Estimated by a model fitted to DFT

NdS(100) [Fm3̄m] on Nb₅B₆(010) [Cmmm] / ML-r2SCAN+rVV10 / ideal work of separation 2.25 J/m2
RuAl(110)/TiO₂(100) (rutile type) stack / ML-r2SCAN+rVV10 (remark: this method failed a lab check: a work of adhesion's change between two substrates) / ideal work of separation 1.27 J/m2
Gd₂BiO₂(101) [I4/mmm] on CaWO₄(001) [I4₁/a] / ML-r2SCAN+rVV10 (remark: this method failed a lab check: work of separation) / ideal work of separation 1.01 J/m2
YCu₅(0001) [P6/mmm] on SrZn₂As₂(0001) [P3̄m1] / ML-r2SCAN+rVV10 (remark: this method failed a lab check: work of separation) / ideal work of separation 1.85 J/m2
Ni(001)/molybdenum disilicide-structured WSi₂(101) stack / ML-r2SCAN+rVV10 (remark: this method has passed no lab check, and failed one on pairs that react) / ideal work of separation 4.45 J/m2
WSi₂(110) [I4/mmm] on Nb₅B₆(010) [Cmmm] / ML-r2SCAN+rVV10 / ideal work of separation 4.7 J/m2
HfO₂(111) [Fm3̄m] on K₃Bi(101̄0) [P6₃/mmc] / ML-r2SCAN+rVV10 / ideal work of separation 0.5 J/m2
TiRe(111) [Pm3̄m] on BaAg₅(0001) [P6/mmm] / ML-r2SCAN+rVV10 / ideal work of separation 2.75 J/m2
Fm-3m VN(100) on P-6m2 MoP(0001) / ML-r2SCAN+rVV10 / ideal work of separation 3.73 J/m2
ZrB₂(0001) [P6/mmm] on CaI₂(0001) [P3̄m1] / ML-r2SCAN+rVV10 (remark: this method failed a lab check: work of separation) / ideal work of separation 0.32 J/m2
Co₂FeAl(110) [Fm3̄m] on GdScO₃(001) [Pnma] / ML-r2SCAN+rVV10 (remark: this method failed a lab check: work of separation) / ideal work of separation 1.94 J/m2
Tb(101̄0) [P6₃/mmc] on Cr₃C₂(100) [Pnma] / ML-r2SCAN+rVV10 / ideal work of separation 3.93 J/m2
AlAsO₄(011̄2) [P3₁21] on GaF₃(011̄2) [R3̄c] / ML-r2SCAN+rVV10 / ideal work of separation 1.33 J/m2
Rb₂PtCl₆(110) [Fm3̄m] on BaTiO₃(010) [Amm2] / ML-r2SCAN+rVV10 / ideal work of separation 0.32 J/m2
Ru(0001) [P6₃/mmc] on Zr₅Al₃C(0001) [P6₃/mcm] / ML-r2SCAN+rVV10 / ideal work of separation 4.68 J/m2
P63mc ZnO(11-20) on Cm AlGa3N4(010) [wurtzite (11-20)] / ML-r2SCAN+rVV10 / ideal work of separation 3.73 J/m2
NbGa₃(001) [I4/mmm] on ZrSe₃(001) [P2₁/m] / ML-r2SCAN+rVV10 (remark: this method failed a lab check: work of separation) / ideal work of separation 1.27 J/m2
Ag₃Sn(100) [Pmmn] on HoHg(110) [Pm3̄m] / ML-r2SCAN+rVV10 / ideal work of separation 1.94 J/m2
ScPt₃(100) [Pm3̄m] on Nb₄O₅(100) [P4₂/nmc] / ML-r2SCAN+rVV10 / ideal work of separation 3.95 J/m2
CoSi(110) [P2₁3] on FeRh(110) [Pm3̄m] / ML-r2SCAN+rVV10 / ideal work of separation 3.76 J/m2
Mo(110) [Im3̄m] on CoAsS(100) [Pca2₁] / ML-r2SCAN+rVV10 (remark: this method failed a lab check: work of separation) / ideal work of separation 3.21 J/m2
TiNb₃O₆(101̄1) [R3̄] on AlP(110) [F4̄3m] / ML-r2SCAN+rVV10 / ideal work of separation 1.29 J/m2
Co(110) [Fm3̄m] on ScF₃(100) [Pm3̄m] / ML-r2SCAN+rVV10 (remark: this method failed a lab check: work of separation) / ideal work of separation 0.45 J/m2
Pd₃Te₂(110) [Cmcm] on RhTe(101̄1) [P6₃/mmc] / ML-r2SCAN+rVV10 / ideal work of separation 1.74 J/m2
Ti₃InN(111) [Pm3̄m] on YCu₅(0001) [P6/mmm] / ML-r2SCAN+rVV10 / ideal work of separation 3.65 J/m2
NdGa₂(101̄2) [P6/mmm] on Al(100) [Fm3̄m] / ML-r2SCAN+rVV10 / ideal work of separation 1.99 J/m2
ThS₂(001) [Pnma] on KInTe₂(100) [I4/mcm] / ML-r2SCAN+rVV10 / ideal work of separation 0.61 J/m2
Pd₃S(001) [Cmcm] on BaZrO₃(110) [Pm3̄m] / ML-r2SCAN+rVV10 (remark: this method failed a lab check: work of separation) / ideal work of separation 0.93 J/m2
Al₃Sc(111)/rock salt-structured LiF(110) stack / ML-r2SCAN+rVV10 (remark: this method failed a lab check: a work of adhesion's change between two substrates) / ideal work of separation 0.62 J/m2
BaHBr(001) [P4/nmm] on ZnSe₂(100) [Pa3̄] / ML-r2SCAN+rVV10 / ideal work of separation 0.47 J/m2
P6/mmm TaB2(0001) on Pnma PdSi(101) / ML-r2SCAN+rVV10 / ideal work of separation 4.04 J/m2
P63/mmc Zr(10-10) on C2/c GdNbO4(010) / ML-r2SCAN+rVV10 (remark: this method failed a lab check: work of separation) / ideal work of separation 2.13 J/m2